Machine-learning estimates, not calculations

According to ML-predicted HSE06, the nearest-neighbour pair of the H interstitial and Sn at a site normally held by Hf in monoclinic HfO2 (remark: shallow levels aren't counted) has a ε(+1/-1) referenced to the valence band edge of 3.9 eV.
At the surrogate HSE06 level, La substituting for Zr immediately neighbouring the Li_i defect in monoclinic ZrO2 shows an energy released by the reaction La_Zr(-1) + Li_i(0) → La_Zr–Li_i(-1) of 0.21 eV.